Estimated by a model fitted to DFT

wurtzite aluminum nitride, N_i-Sr_Al associate by ML-HSE06 hybrid DFT (remark: shallow levels aren't counted) -> (0/-) charge transition level above the VBM 2.79 eV
diamond-cubic germanium in Fd-3m, N_i-Pd_Ge associate by ML-predicted HSE06 hybrid DFT (remark: shallow levels aren't counted) -> (0/-) charge transition level above the VBM 0.31 eV
InGaAs2 in P-4m2, Sc_i migration, ordered zinc-blende, charge state +1 by ML-estimated r2SCAN meta-GGA -> migration barrier 1.06 eV
alpha-alumina in R-3c, N_i-S_O associate by ML-estimated HSE06 hybrid DFT (remark: shallow levels aren't counted) -> (4+/3+) charge transition level above the VBM 0.36 eV
aluminum arsenide in F-43m, Br_i migration, zinc-blende, charge state +3 by ML-predicted HSE06 hybrid DFT -> migration barrier 1.72 eV
β-silicon carbide, Se_Si-C_Si associate by ML-estimated HSE06 hybrid DFT (remark: shallow levels aren't counted) -> (2+/+) charge transition level above the VBM 1.49 eV
monoclinic hafnium oxide in P2_1/c, W_Hf-Mo_Hf associate by ML-estimated HSE06 hybrid DFT (remark: shallow levels aren't counted) -> (4+/3+) charge transition level above the VBM 2.21 eV
zincblende gallium arsenide in F-43m, O_As-Lu_Ga associate by ML-HSE06 hybrid DFT (remark: shallow levels aren't counted) -> (+/-) charge transition level below the CBM 0.47 eV